A fitted model's guesses for materials that may not exist (not first-principles results):

ML-HSE06 run on Hf3NiS8 in No. 12 finished: predicted energy band gap = 0.81 eV
an ML model of the study of adsorption in HSE06+D4 (starting from r2SCAN's structures) run on Al3CoO6(0001) surface in No. 146 finished: ΔE_ads(CO) at the HSE06-D4 level = -1.09 eV